These calculated values have been blurred a little, so none is exact.

According to approximate HSE06, the transition level above valence band (+2/+1) for a defect pair of a nitrogen interstitial and a nitrogen interstitial in GaN equals 1.5 eV.
For Zn on In's site next to interstitial F in bixbyite In2O3 (Ia-3) (remark: Zn_In–F_i(+1) can rearrange into a lower defect; Zn_In–F_i(0) can rearrange into a lower defect; the host may rearrange around Zn_In–F_i(0); Zn_In–F_i can rearrange into a lower defect), the transition level above valence band (+1/0) at the approximate HSE06 level of theory is 0.5 eV.
When a defect pair of an oxygen vacancy and strontium incorporated on the hafnium sublattice in monoclinic HfO₂ (P2₁/c) (remark: the host may rearrange around Sr_Hf–v_O(+2); a lower state of Sr_Hf–v_O(+2) may be missing) is treated with approximate r2SCAN, the transition level above valence band (+2/0) is 0.45 eV.
The approximate PBE0 transition level above valence band (0/-1) for a defect pair of interstitial hydrogen and titanium incorporated on the silicon sublattice in beta-Si₃N₄ is about 3.9 eV.
The transition level above valence band (0/-2) that approximate PBE0 assigns to a defect pair of an oxygen interstitial and silicon incorporated on the zirconium sublattice in monoclinic ZrO₂ is about 2.48 eV.
